Q: What does ML-HSE06 hybrid DFT give for Ag2MoS4 (silver molybdenum sulfide) (space group I-42m, no. 121)?
A: The electronic polarizability volume is 24.7 Å³ per formula unit.

Q: What does ML-r2SCAN and HSE06 give for Gd2Tc2O7 (space group Fd-3m)?
A: The electronic polarizability volume is 20.1 Å³ per formula unit.

Q: What does ML-HSE06 hybrid DFT give for ZrTaGeO6 (space group P42nm, no. 102)?
A: The electronic polarizability volume is 14.0 Å³ per formula unit.

Q: What does ML-HSE06 hybrid DFT give for ZnSnSO4 (space group P1, no. 1)?
A: The electronic polarizability volume is 11.8 Å³ per formula unit.

Q: What does ML-HSE06 hybrid DFT give for Li6GaFe2F15 (lithium gallium iron fluoride) (space group C2, no. 5)?
A: The electronic polarizability volume is 16.4 Å³ per formula unit.

Task: estimate the ML-r2SCAN and r2SCAN+rVV10 result for Zn6Cd3Hg5Se6S8 (space group P1).
Answer: electronic polarizability volume 69 Å³ per formula unit

Task: estimate the ML-HSE06 hybrid DFT result for NaBr3O8 (space group P-4, no. 81).
Answer: electronic polarizability volume 17.2 Å³ per formula unit

Task: estimate the ML-r2SCAN meta-GGA result for Ac2O2(CN2) (space group P-3m1, no. 164).
Answer: electronic polarizability volume 14.3 Å³ per formula unit

Task: estimate the ML-r2SCAN and HSE06 result for BaNd2Sc2O7 (barium neodymium scandium oxide) (space group P42/mnm, no. 136).
Answer: electronic polarizability volume 20.7 Å³ per formula unit

Q: What does ML-r2SCAN meta-GGA give for C8H9NO3 (space group P21, no. 4)?
A: The electronic polarizability volume is 16.4 Å³ per formula unit.

Q: What does ML-r2SCAN and r2SCAN+rVV10 give for FeCu2Ge3Ir2Se10 (space group P-1, no. 2)?
A: The electronic polarizability volume is 68 Å³ per formula unit.

Task: estimate the ML-r2SCAN meta-GGA result for Tb3RhO6 (terbium rhodium oxide) (space group R-3, no. 148).
Answer: electronic polarizability volume 18.1 Å³ per formula unit

Task: estimate the ML-HSE06 hybrid DFT result for Na2Sn(NH2)6 (space group R-3, no. 148).
Answer: electronic polarizability volume 16.7 Å³ per formula unit

Task: estimate the ML-r2SCAN and r2SCAN+rVV10 result for CrThSe3 (space group Pnma).
Answer: electronic polarizability volume 20.7 Å³ per formula unit

Task: estimate the ML-r2SCAN meta-GGA result for Na3Li3CdCl8 (space group I4mm).
Answer: electronic polarizability volume 27.0 Å³ per formula unit

Q: What does ML-HSE06 hybrid DFT give for BaSrCu2P4O14 (space group P-1, no. 2)?
A: The electronic polarizability volume is 25.1 Å³ per formula unit.

Task: estimate the ML-r2SCAN and r2SCAN+rVV10 result for Rb2O5 (rubidium oxide) (space group P212121, no. 19).
Answer: electronic polarizability volume 9.3 Å³ per formula unit

Task: estimate the ML-HSE06 hybrid DFT result for Rb5NaFeWF13 (space group P21, no. 4).
Answer: electronic polarizability volume 22.2 Å³ per formula unit

Task: estimate the ML-r2SCAN meta-GGA result for strontium chromate(VI) (SrCrO4) (space group Cmcm, no. 63).
Answer: electronic polarizability volume 9.6 Å³ per formula unit

Q: What does ML-HSE06 hybrid DFT give for CaCoC2O6 (space group C2/c, no. 15)?
A: The electronic polarizability volume is 9.8 Å³ per formula unit.

Q: What does ML-HSE06 hybrid DFT give for La2SiO4Se (space group Pbcm, no. 57)?
A: The electronic polarizability volume is 16.7 Å³ per formula unit.

Q: What does ML-r2SCAN+U+rVV10 and HSE06 give for K3Ti2Br9 (potassium titanium bromide) (space group Cmc21, no. 36)?
A: The electronic polarizability volume is 46.0 Å³ per formula unit.

Task: estimate the ML-HSE06 hybrid DFT result for Ho9Er3Al20O48 (holmium erbium aluminum oxide) (space group P-1, no. 2).
Answer: electronic polarizability volume 54.9 Å³ per formula unit

Task: estimate the ML-HSE06 hybrid DFT result for Rb2DyBr5 (rubidium dysprosium bromide) (space group Pnma, no. 62).
Answer: electronic polarizability volume 25.9 Å³ per formula unit

Q: What does ML-HSE06 hybrid DFT give for NdErAg2P4O16 (space group I-42d, no. 122)?
A: The electronic polarizability volume is 34.9 Å³ per formula unit.

Task: estimate the ML-HSE06 hybrid DFT result for MgMn(SO4)2 (space group C2/m).
Answer: electronic polarizability volume 11.7 Å³ per formula unit

Q: What does ML-HSE06 hybrid DFT give for Nd3TiNaS7 (space group P63)?
A: The electronic polarizability volume is 42.9 Å³ per formula unit.

Q: What does ML-r2SCAN meta-GGA give for Bi2MgPbO6 (bismuth magnesium lead oxide) (space group R3, no. 146)?
A: The electronic polarizability volume is 19.9 Å³ per formula unit.

Q: What does ML-r2SCAN meta-GGA give for Ra2Al4SiO10 (space group Imma, no. 74)?
A: The electronic polarizability volume is 22.0 Å³ per formula unit.

Q: What does ML-r2SCAN and r2SCAN+rVV10 give for Gd3CuSnS7 (gadolinium copper tin sulfide) (space group P63, no. 173)?
A: The electronic polarizability volume is 41.9 Å³ per formula unit.

Task: estimate the ML-r2SCAN and r2SCAN+rVV10 result for CsSThN (space group Pnma, no. 62).
Answer: electronic polarizability volume 15.3 Å³ per formula unit

Task: estimate the ML-r2SCAN meta-GGA result for LaSiSF13 (space group P21, no. 4).
Answer: electronic polarizability volume 13.3 Å³ per formula unit